Estimates, from a fitted model

For each compound: ML-estimated low-frequency dielectric constant; ML-estimated Hill shear modulus [GPa]; ML-estimated highest optical mode frequency [cm⁻¹]; ML-estimated band gap energy [eV]
Cs3DySi3H2O10 = 7.5 24 1715 6.2
Ca2Ti(SiO4)2 = 20 42 1022 4.6
Cu2SmTaO6 = 21 63 790 2.1
Nd2MnZnO6 = 22 68 653 2.1
Ho2Se3 = 15 29 205 2.0
Na2NiS2 = 11 21 378 1.3
CsLiTiO3 (No. 63) = 14 32 807 4.2
Sr4BiB3O10 = 15 35 1301 3.6
Na2Se2S7 = 8 8 461 2.3
Mn0.8Zr0.2O2 = 25 100 769 1.4
SrHf(GeO3)3 = 10 44 925 5.2
Be3B3AsF20 = 3.5 13 1149 7.5
Cs4Sc1.8B0.2O5 (No. 15) = 12 16 760 3.9
Ba2TaInNd0.036O5.445S0.605 = 27 70 772 3.4
TbTaTiSe6 (No. 62) = 33 25 283 0.28
Ca3LaNb3S12 = 23 28 431 1.7